Machine-learning estimates, not calculations

* α-Al2O3, N substituting for O paired with the Ga_Al substitutional defect at nearest-neighbour distance: ML-HSE06 neutral-state association energy 0.15 eV
* monoclinic HfO2, N on O's site next to N on O's site: ML-estimated HSE06 binding energy in the neutral charge state 1.63 eV